Estimates, from a fitted model

For each compound: ML-estimated refractive index; ML-estimated thermal expansion coefficient [10⁻⁶/K]; ML-estimated point of fusion [K]
RbAlBr4 is 1.6, 34.6, 560
Ca1 Fe1 Ge2 O6 (space group #15) is 1.9, 10.2, 1500
Ca0.021Mg0.014Zr0.035Al0.93N is 2.2, 4.3, 2400
Ca1 Li2 O8 S2 is 1.5, 18.8, 1000
KYTe2 is 2.6, 18.4, 1600
NiH4Pb2(ClO2)2 is 1.9, 19.7, 830
Br5 K3 Zn1 is 1.6, 37.0, 770
Br2 I1 Rb1 (space group #166) is 1.8, 49.2, 530
Al1 Na1 O6 Se2 is 1.8, 20.8, 970
Cl2 Fe1 H12 S6 is 1.8, 23.4, 470
Zr0.53Y0.47O1.893 is 2.0, 9.0, 2500
Na1 O9 P3 Sr1 is 1.6, 15.3, 1200
H2 Hg1 O2 is 1.9, 19.5, 560
Na1 O4 Rb1 S1 is 1.5, 28.9, 1000
OsC2 is 3.5, 3.6, 2300
Sn0.99Te0.01I2 is 2.9, 28.9, 590
Cd4 O7 Rb1 Sb1 is 2.0, 12.2, 1500
Cu1 H4 I4 Na2 O2 is 1.9, 27.1, 550
Ge0.95Se0.05O2 is 1.8, 7.7, 1300
Ag3 Cs4 In3 Re4 S16 is 2.4, 19.2, 1100
Al1 F5 Mg1 is 1.4, 9.6, 1300
Mg0.37Mn0.63SiN2 is 2.2, 5.2, 1900
K0.95Na0.05AlSiO4 is 1.5, 11.9, 1600
Ag1 Ca3 Cl7 is 1.7, 22.8, 870
Br8 Ca2 Cs1 In1 is 1.7, 28.0, 860
H4 K1 O4 Ru1 is 1.8, 20.1, 750
Nb4I6O31 is 2.1, 16.5, 880
Ca2 H4 Mg1 S10 Sb2 is 2.4, 15.7, 800
Ho1 P1 S4 is 2.4, 11.2, 1300
F5 Mg8 Rb1 S12 Si3 is 1.9, 14.1, 1400
B1 Cl1 H4 Li2 O4 is 1.5, 23.8, 720
Br1 H1 O3 is 1.8, 46.3, 370